Ca₂Sn₆PdPt₁₅ (space group P2/m) by ML-r²SCAN => fraction of incident sunlight absorbed by an opaque specimen 39 %
YZnNi₂ (space group Amm2) by ML-r²SCAN => fraction of incident sunlight absorbed by an opaque specimen 38 %
LaMg₇Cu₅ (space group Imm2) by ML-r²SCAN => fraction of incident sunlight absorbed by an opaque specimen 26 %
Sc₄SbPtCu₂ (space group R3̄m) by ML-r²SCAN => fraction of incident sunlight absorbed by an opaque specimen 48 %
Ca₂Ni₄AlP₃ (space group P4̄m2) by ML-r²SCAN => fraction of incident sunlight absorbed by an opaque specimen 43 %
Ca₆Mg₃Mn₂Si₃₆Ni₂₄Au₉ (space group P4̄m2) by ML-r²SCAN => fraction of incident sunlight absorbed by an opaque specimen 44 %
Pd5PSi (space group P4/mmm) by ML-r²SCAN => fraction of incident sunlight absorbed by an opaque specimen 42 %
TiWGe₂Sb₂ (space group P4mm) by ML-r²SCAN => fraction of incident sunlight absorbed by an opaque specimen 49 %